{"formula": "Sr", "sg": "P63/mmc", "case": "dilute Ti solute", "xc": "ML-DFT (r2SCAN)", "E_sol relative to the pure solute element [eV]": 1.34}
{"formula": "Cr", "sg": "No. 229", "case": "isolated Zr impurity", "xc": "ML-DFT (r2SCAN)", "E_sol relative to the pure solute element [eV]": 1.79}
{"formula": "Ag", "sg": "Fm-3m", "case": "dilute Nb solute", "xc": "ML-DFT (r2SCAN)", "E_sol relative to the pure solute element [eV]": 1.84}
{"formula": "Bi", "sg": "R-3m", "case": "dilute Co solute", "xc": "ML-r2SCAN+rVV10", "E_sol relative to the pure solute element [eV]": 2.28}
{"formula": "alpha-W", "case": "isolated Mo impurity", "xc": "ML-DFT (r2SCAN)", "E_sol relative to the pure solute element [eV]": -0.11}
{"formula": "Re", "sg": "No. 223", "case": "isolated Mn impurity", "xc": "ML-DFT (r2SCAN)", "E_sol relative to the pure solute element [eV]": 0.06}
{"formula": "Ta", "sg": "Im-3m", "case": "dilute Pd solute", "xc": "ML-DFT (r2SCAN)", "E_sol relative to the pure solute element [eV]": -0.74}
{"formula": "Hf", "sg": "P63/mmc", "case": "dilute Rh solute", "xc": "ML-DFT (r2SCAN)", "E_sol relative to the pure solute element [eV]": -0.20}